Surrogate-model predictions for possibly hypothetical materials (not first-principles results).

* ordered MgTe0.5Se0.5 (I-42d), Ni substituting for Mg (Ni_Mg), under the most favorable growth conditions for the defect: ML-r²SCAN+rVV10 with HSE06 band edges (remark: further charges may be stable) formation energy at the VBM for charge state +1 0.56 eV
* Ca2IrGa3 (Cm): ML-r²SCAN ε2 at 1.5 eV excluding the intraband (Drude) term 20.7